Estimated by a model fitted to DFT

- α-alumina, arsenic incorporated on the oxygen sublattice adjacent to the carbon interstitial (As_O–Cᵢ): ML-DFT-HSE06 (remark: shallow levels aren't counted) E(1−/3−) - E_VBM 6.13 eV